Nd2Y5V17Rh2 (R-3m) was studied in ML-r²SCAN, where its interband part of Im ε(ω) at a photon energy of 0.5 eV equals 90.

Ba5Si2Te (I4/mcm) was studied in ML-r2SCAN+rVV10, where its interband part of Im ε(ω) at a photon energy of 0.5 eV equals 12.3.

Within ML-r²SCAN, Pd5SbSe (P4/mmm) is found to have an interband part of Im ε(ω) at a photon energy of 0.5 eV of 55.

Au5In5Y4Sr6 (P2/m, no. 10) was studied in ML-r²SCAN, where its interband part of Im ε(ω) at a photon energy of 0.5 eV equals 62.

Pt3YB (P6/mmm, no. 191) was studied in ML-r²SCAN, where its interband part of Im ε(ω) at a photon energy of 0.5 eV equals 31.4.

Within ML-r²SCAN, Zn2IrIn (P4/mmm) is found to have an interband part of Im ε(ω) at a photon energy of 0.5 eV of 33.3.

Au4W3VSc3Ba (P-4m2, no. 115) was studied in ML-r²SCAN, where its interband part of Im ε(ω) at a photon energy of 0.5 eV equals 53.

Within ML-r²SCAN, Cu4Pr3Ba (P3m1, no. 156) is found to have an interband part of Im ε(ω) at a photon energy of 0.5 eV of 74.